ML estimates for real and hypothetical materials:

- SnTmK (P6$_3$mc): ML-r2SCAN meta-GGA hydrostatic bulk modulus 28 GPa
- PtZr$_2$ (I4/mcm): ML-r2SCAN meta-GGA hydrostatic bulk modulus 148 GPa